NbN (100) (Fm-3m) on CaO (100) (Fm-3m), fit 2 by ML-r2SCAN+rVV10 with HSE06 band edges (remark: this method failed a lab check) -> Schottky barrier Φ_n 1.8 eV
Hf3Ge2 (100) (P4/mbm) on GeAsSe (001) (Pnna) by ML-r2SCAN+rVV10 with HSE06 band edges (remark: this method failed a lab check) -> Schottky barrier Φ_n 1.3 eV
Al (111) (Fm-3m) on In2O3 (100) (Ia-3) by ML-r2SCAN+rVV10 with HSE06 band edges (remark: this method failed a lab check) -> Schottky barrier Φ_n -0.4 eV
ZrSi2 (001) (Cmcm) on SrZrN2 (10-14) (R-3m) by ML-r2SCAN+rVV10 with HSE06 band edges (remark: this method failed a lab check) -> Schottky barrier Φ_n -0.2 eV
ScGe (010) (Cmcm) on CaF2 (111) (Fm-3m), fit 2 by ML-r2SCAN+rVV10 with HSE06 band edges (remark: this method failed a lab check) -> Schottky barrier Φ_n 1.8 eV
TmIn3 (110) (Pm-3m) on GaP (100) (F-43m) by ML-r2SCAN+rVV10 with HSE06 band edges (remark: this method failed a lab check; 4f levels left out) -> Schottky barrier Φ_n 1.3 eV
Fm-3m TiN(100) on F-43m ScPtSb(100) by ML-r2SCAN+rVV10 with HSE06 band edges (remark: this method failed a lab check) -> Schottky barrier Φ_n 0.8 eV
Au (110) (Fm-3m) on TiCoSb (110) (F-43m) by ML-r2SCAN+rVV10 with HSE06 band edges (remark: this method failed a lab check) -> Schottky barrier Φ_n 0.7 eV
IrGe (101) (Pnma) on SiS2 (110) (Ibam) by ML-r2SCAN+rVV10 with HSE06 band edges (remark: this method failed a lab check) -> Schottky barrier Φ_n 1.3 eV
Pm-3m NiAl(110) on F-43m TiPtGe(110) by ML-r2SCAN+rVV10 with HSE06 band edges (remark: this method failed a lab check) -> Schottky barrier Φ_n 0.9 eV
Ta4N5 (001) (I4/m) on BaSe3 (100) (P-421m) by ML-r2SCAN+rVV10 with HSE06 band edges (remark: this method failed a lab check) -> Schottky barrier Φ_n 0.8 eV
P4/mmm SrNb4O6(001) on I4122 CdAs2(100) by ML-r2SCAN+rVV10 with HSE06 band edges (remark: this method failed a lab check) -> Schottky barrier Φ_n 0.1 eV